Estimates, from a fitted model

Table. ML-estimated modulus of compression [GPa].
Pr<sub>2</sub>MgO<sub>4</sub> 135
Im-3m Re<sub>3</sub>P<sub>7</sub> 212
Fd-3m ZnBi2O4 65
P-62m GdCdGa 72
CsBe<sub>2</sub>Cl<sub>4</sub>Br 13.5
MnRuAl 160
S<sub>0.95</sub>Se<sub>0.05</sub> 10.1
K1.44Ag0.56MgC2O6 61
Mg<sub>0.8</sub>Cd<sub>0.2</sub>O 151
MgSe<sub>2</sub> 58
W<sub>2</sub>Te 80
CuZnO<sub>2</sub> 125
Ag<sub>3</sub>MoSe<sub>3</sub>F<sub>3</sub> 32.9
Rh<sub>2</sub>PdTe 185
Mg<sub>3</sub>Pb<sub>2</sub> 37.9
Sr(FeP<sub>3</sub>)<sub>4</sub> 146
SnGe<sub>2</sub>Pd 101
Ho<sub>2</sub>Zr<sub>2</sub>O<sub>7</sub> 169
Y<sub>2</sub>Co<sub>17</sub>N<sub>3</sub> 174
Cs<sub>3</sub>BrO 16.6
ScMoFe 153
NiCrO<sub>2</sub> 170
Ta<sub>21</sub>S<sub>8</sub> 204
P₁₂Pd₄Pr 124